ML-r2SCAN+rVV10 predicts that the AgAlS4Sn(001) surface (Imma) has an ionization energy of 6.00 eV.

ML-r²SCAN gives AuGa4Ni3Sr16 (C2/c) a bulk modulus B of 21.9 GPa.

ML-r²SCAN gives CdSe(10-10) contacted by HfB2 an interface energy E_int of 1.19 J/m².

ML-r²SCAN predicts that GaGe2NdPd (I-4m2) has a ħω_p of 3.68 eV.

ML-r2SCAN+rVV10 with HSE06 band edges predicts that the monoclinic BiSe2(100)/tetragonal AgInS2(101) interface has a VBO (BiSe2 − AgInS2) of 0.26 eV.

ML-r2SCAN+rVV10 with HSE06 band edges gives Ca on In's site in CdIn4P4S (R3m) (in the growth that favours it most) (remark: further charges may be stable) a formation energy with the Fermi level at midgap of 1.68 eV.

ML-r²SCAN predicts that Rh on Ga2AsP(001) has an interface energy E_int of -0.48 J/m².

ML-r2SCAN+U gives FeMnCu2F8 (P-1) (remark: without LO-TO splitting) a highest Γ-point phonon frequency of 515 cm⁻¹.

ML-r2SCAN+rVV10 predicts that the Mo(110)/corundum-structured In2O3(01−12) interface (remark: this method failed a lab check) has a work of separation of 2.88 J/m².

ML-r²SCAN gives the Co6Ga5Zn(100) surface (Immm) a NH3 adsorption energy (r2SCAN) of -0.93 eV.

ML-HSE06 + spin-orbit coupling predicts that the Ge0.3125Si0.6875/Ge0.75Si0.25 interface (substrate: Si0.75Ge0.25(001)) (remark: this method failed a lab check) has a CBO (Si0.25Ge0.75 − Si0.6875Ge0.3125) of 0.19 eV.

an ML model of the study of a defect (r2SCAN, against HSE06's band edges) predicts that nickel-site indium (In_{Ni}) in Ni3O8Zn2 (C2/m) (remark: further charges may be stable) has a defect formation energy for a midgap Fermi level, minimized over the allowed atomic chemical potentials of 2.35 eV.

ML-r²SCAN gives the largely disordered Ta3Be/amorphous Al2O3 interface, with 2 interfacial O atoms per nm² (remark: a learned potential made the glass; this method failed a lab check) an effective metal work function of 3.88 eV.

ML-HSE06 + spin-orbit coupling predicts that In0.4375Ga0.5625As0.75P0.25/AlAs0.8125Sb0.1875 on InAs(001) (remark: this method failed a lab check) has a CBO (AlAs0.8125Sb0.1875 − In0.4375Ga0.5625As0.75P0.25) of 0.64 eV.

ML-r2SCAN+rVV10 with HSE06 band edges gives cubic CaS(100) covered by cubic ScS(100) (remark: this method failed a lab check) a Schottky barrier height for electrons of 0.39 eV.

ML-r2SCAN+U gives the Mo–Gd antisite pair in Gd2Mo2O7 (I41/a) (charge: 0) a close anti-site pair energy of 2.46 eV.